These calculated values have been blurred a little, so none is exact

A Ba–C defect pair (Ba_Hf–C_O) in baddeleyite-type hafnium oxide was studied in approximate hybrid DFT (HSE06) (remark: the host may rearrange around Ba_Hf–C_O(+4); Ba_Hf–C_O(+4) may not be converged), where its (4+/2+) CTL above the VBM equals 2.69 eV.